Formula  Theory  Remark  W_sep [J/m^2]
2L-PtTeS  ML-r²SCAN+rVV10  this method failed a lab check  0.36
bilayer VSiTe3  ML-r²SCAN+rVV10  this method failed a lab check  0.29
2L-Ag2Br(OH)3  ML-r²SCAN+rVV10  this method failed a lab check  0.51
2L-CrO2F2  ML-r²SCAN+rVV10  this method failed a lab check  0.25
2L-CaCl2(H2O)2  ML-r²SCAN+rVV10  this method failed a lab check  0.41
2L-VFe2Te2  ML-r²SCAN+rVV10  this method failed a lab check  0.37
2L-FeBr2  ML-r²SCAN+rVV10  this method failed a lab check  0.21
2L-FePS4  ML-r²SCAN+rVV10  this method failed a lab check  0.23
2L-Cu2WSe4  ML-r²SCAN+rVV10  this method failed a lab check  0.31
2L-CuHf3NH4I  ML-r²SCAN+rVV10  this method failed a lab check  0.36
bilayer VIrTe4  ML-r²SCAN+rVV10  this method failed a lab check  0.41
2L-AgC2S2O6F6  ML-r²SCAN+rVV10  this method failed a lab check  0.16
bilayer TaSe2I2  ML-r²SCAN+rVV10  this method failed a lab check  0.23
2L-FeBr3  ML-r²SCAN+rVV10  this method failed a lab check  0.20
2L-NbPtSe5  ML-r²SCAN+rVV10  this method failed a lab check  0.36
2L-NiS2  ML-r²SCAN+rVV10  this method failed a lab check  0.45
2L-PdTeO3  ML-r²SCAN+rVV10  this method failed a lab check  0.56
2L-BaInGaSe4  ML-r²SCAN+rVV10  this method failed a lab check  0.27
bilayer ZrSiTe3  ML-r²SCAN+rVV10  this method failed a lab check  0.30
2L-LaGeI  ML-r²SCAN+rVV10  this method failed a lab check  0.23
2L-PbBi2Se4  ML-r²SCAN+rVV10  this method failed a lab check  0.29
2L-NiC2N2Se2  ML-r²SCAN+rVV10  this method failed a lab check  0.23
2L-Ni3SeCl7  ML-r²SCAN+rVV10  this method failed a lab check  0.25
2L-Mg2Al2Te5  ML-r²SCAN+rVV10  this method failed a lab check  0.23
bilayer SrTeSe3  ML-r²SCAN+rVV10  this method failed a lab check  0.33
bilayer LiC2S2O6F6  ML-r²SCAN+rVV10  this method failed a lab check  0.14
2L-Au2S  ML-r²SCAN+rVV10  this method failed a lab check  0.36
2L-MnGeTe3  ML-r²SCAN+rVV10  this method failed a lab check  0.33
bilayer AgTeSe  ML-r²SCAN+rVV10  this method failed a lab check  0.46
bilayer ScHCl  ML-r²SCAN+rVV10  this method failed a lab check  0.23
2L-ZnO  ML-r²SCAN+rVV10  this method failed a lab check  0.41
2L-AgInSb2Se6  ML-r²SCAN+rVV10  this method failed a lab check  0.34